According to ML-HSE06 + SOC, Si/AlAs0.9375P0.0625 on GaAs(001) (remark: this method failed a lab check) has a valence-band edge of Si above that of AlAs0.9375P0.0625 of 0.5 eV.
At the ML-HSE06 + SOC level, AlAsSb (68.75% Sb)/AlAsSb (87.5% Sb) on a (001) In0.125Ga0.875As substrate (remark: this method failed a lab check) shows a valence-band edge of AlAs0.3125Sb0.6875 above that of AlAs0.125Sb0.875 of -0.2 eV.
According to ML-HSE06 + SOC, AlGaSb (50% Al)/InGaSb (6.25% In) on a (001) GaSb substrate (remark: this method failed a lab check) has a valence-band edge of Al0.5Ga0.5Sb above that of In0.0625Ga0.9375Sb of -0.2 eV.
According to ML-HSE06 + SOC, AlGaP (12.5% Al)/AlGaP (56.25% Al) on a (110) GaP substrate (remark: this method failed a lab check) has a valence-band edge of Al0.125Ga0.875P above that of Al0.5625Ga0.4375P of 0.3 eV.
At the ML-HSE06 + SOC level, Hg0.1875Cd0.6875Mg0.125Se/In0.5Al0.375Ga0.125As on a (001) GaSb substrate (remark: this method failed a lab check) shows a valence-band edge of Hg0.1875Cd0.6875Mg0.125Se above that of In0.5Al0.375Ga0.125As of -0.7 eV.
At the ML-HSE06 + SOC level, In0.5625Al0.4375As0.6875P0.3125/Al0.875Ga0.125As on InP(001) (remark: this method failed a lab check) shows a valence-band edge of In0.5625Al0.4375As0.6875P0.3125 above that of Al0.875Ga0.125As of 0.0 eV.
At the ML-HSE06 + SOC level, GaAs0.4375P0.5625/Al0.6875Ga0.3125As on In0.875Al0.125As(001) (remark: this method failed a lab check) shows a valence-band edge of GaAs0.4375P0.5625 above that of Al0.6875Ga0.3125As of 0.3 eV.
According to ML-HSE06 + SOC, In0.25Al0.3125Ga0.4375N/In0.3125Al0.4375Ga0.25N on GaN(0001) (remark: this method failed a lab check) has a valence-band edge of In0.25Al0.3125Ga0.4375N above that of In0.3125Al0.4375Ga0.25N of 0.0 eV.
According to ML-HSE06 + SOC, GaAsSb (12.5% Sb)/InGaAs (62.5% In) on a (001) InP substrate (remark: this method failed a lab check) has a valence-band edge of GaAs0.875Sb0.125 above that of In0.625Ga0.375As of 0.2 eV.
According to ML-HSE06 + SOC, In0.375Al0.625P0.9375Sb0.0625/InGaAs (18.75% In) on a (001) AlAs0.9375P0.0625 substrate (remark: this method failed a lab check) has a valence-band edge of In0.375Al0.625P0.9375Sb0.0625 above that of In0.1875Ga0.8125As of -0.6 eV.
At the ML-HSE06 + SOC level, InGaAs (25% In)/GaP on a (001) AlAs0.875Sb0.125 substrate (remark: this method failed a lab check) shows a valence-band edge of In0.25Ga0.75As above that of GaP of 0.2 eV.
According to ML-HSE06 + SOC, AlGaAs (25% Al)/AlAsP (6.25% P) on a (001) In0.0625Al0.9375P substrate (remark: this method failed a lab check) has a valence-band edge of Al0.25Ga0.75As above that of AlAs0.9375P0.0625 of 0.5 eV.